Surrogate-model predictions

crystal & functional & remark & work of separation [J/m²] \\
\hline
Pd$_{2}$Si(0001) [P$\bar{6}$2m] covered by YPd$_{3}$(111) [Pm$\bar{3}$m] & ML-predicted r²SCAN+rVV10 & - & 3 \\
P63/mmc Ti2AlN(0001) on Fm-3m RbBr(100) & ML-predicted r²SCAN+rVV10 & this method failed a lab check: work of separation & 0.4 \\
RbTmS$_{2}$(10$\bar{1}$4) [R$\bar{3}$m] covered by Y$_{4}$C$_{5}$(010) [Pbam] & ML-predicted r²SCAN+rVV10 & this method failed a lab check: work of separation & 1.2 \\
Pnma Cr3C2(001) on Pnma PdGe(011) & ML-predicted r²SCAN+rVV10 & - & 2.8 \\
Ni(111)/TaN-terminated TaN(0001) (ε-TaN type) & ML-predicted r²SCAN+rVV10 & this method has passed no lab check, and failed one on pairs that react & 2.8 \\
Cmcm TaB(010) on P4/nmm LaCuOS(001) & ML-predicted r²SCAN+rVV10 & this method failed a lab check: work of separation & 3.3 \\
YIr$_{2}$(111) [Fd$\bar{3}$m] covered by Ta$_{2}$N(0001) [P$\bar{3}$1m] & ML-predicted r²SCAN+rVV10 & - & 4.7 \\
B$_{13}$C$_{2}$(0001) [R$\bar{3}$m] covered by NdCd(110) [Pm$\bar{3}$m] & ML-predicted r²SCAN+rVV10 & - & 3 \\
Fm-3m ScS(100) on Pm-3m K3AuO(100) & ML-predicted r²SCAN+rVV10 & this method failed a lab check: work of separation & 0.4 \\
Li(110)/X1 oxyorthosilicate-structured La$_{2}$SiO$_{5}$(100) & ML-predicted r²SCAN+rVV10 & this method failed a lab check: a work of adhesion's change between two substrates & 1 \\
P63/mmc Hf(10-10) on Immm Na2PtO2(001) & ML-predicted r²SCAN+rVV10 & this method failed a lab check: work of separation & 1.5 \\
Ag(111)/X2 oxyorthosilicate-structured Y$_{2}$SiO$_{5}$($\bar{1}$11) & ML-predicted r²SCAN+rVV10 & this method failed a lab check: a work of adhesion's change between two substrates & 0.8 \\
Ca(110) [Fm$\bar{3}$m] covered by ZrPtGe(100) [Pnma] & ML-predicted r²SCAN+rVV10 & - & 2.5 \\
CdAs$_{2}$(100) [I4$_{1}$22] covered by Zn$_{3}$Mo$_{2}$O$_{9}$(001) [P2$_{1}$/m] & ML-predicted r²SCAN+rVV10 & - & 0.5 \\
Cu$_{2}$O(110) [Pn$\bar{3}$m] covered by BiSe$_{2}$(100) [C2/m] & ML-predicted r²SCAN+rVV10 & - & 1.3 \\
NaCl(100) [Fm$\bar{3}$m] covered by NbRu(101) [P4/mmm] & ML-predicted r²SCAN+rVV10 & this method failed a lab check: work of separation & 0.4 \\